Estimated by a model fitted to DFT

compound & method & remark & work of separation [J m-2] \\
\hline
LuMg(111)/WS2(0001) & ML-predicted r2SCAN+rVV10 & this method failed a lab check: work of separation & 1.44 \\
RbHoSe2(0001)/GaS(0001) & ML-predicted r2SCAN+rVV10 & - & 0.2 \\
Pt2Si3(0001)/Al(100) & ML-predicted r2SCAN+rVV10 & - & 2.73 \\
NdTe(100)/CaHBr(001) & ML-predicted r2SCAN+rVV10 & this method failed a lab check: work of separation & 0.22 \\
HfB12(110)/YB12(110) & ML-predicted r2SCAN+rVV10 & - & 6.36 \\
Pt2Si3(10-10)/YbIn(100) & ML-predicted r2SCAN+rVV10 & - & 2.52 \\
SiGe(110)/ScAlN2(110) [wurtzite (10-10)] & ML-predicted r2SCAN+rVV10 & - & 1.73 \\
LuIr2(111)/B6O(0001) & ML-predicted r2SCAN+rVV10 & this method failed a lab check: work of separation & 4.81 \\
Sb2Te(0001)/MgAu(100) & ML-predicted r2SCAN+rVV10 & - & 1.16 \\
Cs2SnCl6(110)/LuNiSb(110) & ML-predicted r2SCAN+rVV10 & - & 1.49 \\
BaF2(110)/K2O(110) & ML-predicted r2SCAN+rVV10 & - & 1.09 \\
tetragonal YSi2(001)/Co2B(101) & ML-predicted r2SCAN+rVV10 & - & 4.25 \\
Y4C5(100)/ZrGe(001) & ML-predicted r2SCAN+rVV10 & - & 1.45 \\
InTe(100)/Ta2N(0001) & ML-predicted r2SCAN+rVV10 & - & 2.67 \\
P63/mmc NiAs(10-10) on Im-3m K(100) & ML-predicted r2SCAN+rVV10 & - & 1.26 \\
Al(100)/CuAl(10-1) & ML-predicted r2SCAN+rVV10 & - & 2.15 \\
NdMg2(111)/Hf2Ge(112) & ML-predicted r2SCAN+rVV10 & - & 2.62 \\
LiTl(100)/Cu2SnTe3(010) & ML-predicted r2SCAN+rVV10 & - & 1.14 \\
Pa(110)/Ni3P(110) & ML-predicted r2SCAN+rVV10 & - & 3.81 \\
PtTe(0001)/W5Si3(100) & ML-predicted r2SCAN+rVV10 & - & 1.38 \\
Pa-3 MgSe2(110) on P42/mnm TiO2(110) & ML-predicted r2SCAN+rVV10 & - & 1.24 \\
FeNi3(100)/tetragonal YSi2(101) & ML-predicted r2SCAN+rVV10 & - & 4.1 \\
AlB2(10-12)/Cs2P3(001) & ML-predicted r2SCAN+rVV10 & this method failed a lab check: work of separation & 0.37 \\
Pnma Cr3C2(001) on I4/mmm Ca4P2O(001) & ML-predicted r2SCAN+rVV10 & this method failed a lab check: work of separation & 1.8 \\
CuSe2(010)/PbTi3O7(001) & ML-predicted r2SCAN+rVV10 & this method failed a lab check: work of separation & 0.31 \\
Fm-3m Cu(111) on Pm-3m ScPt3(110) & ML-predicted r2SCAN+rVV10 & - & 3.72 \\
BeSe(110)/CaPdF6(01-12) & ML-predicted r2SCAN+rVV10 & - & 0.83 \\
Ru(10-10)/monoclinic BiVO4(010) & ML-predicted r2SCAN+rVV10 & this method failed a lab check: work of separation & 1.45 \\
Pt(111) on ZrO2(100) (polar orthorhombic hafnia structure) & ML-predicted r2SCAN+rVV10 & this method failed a lab check: a work of adhesion's change between two substrates & 1.44 \\
I23 Bi12SiO20(110) on P21/c LaVO4(010) & ML-predicted r2SCAN+rVV10 & - & 0.71 \\
Gd2BiO2(001)/BeO(10-10) & ML-predicted r2SCAN+rVV10 & this method failed a lab check: work of separation & 1.56 \\
SnF4(001)/Ba2ZrO4(001) & ML-predicted r2SCAN+rVV10 & - & 0.42 \\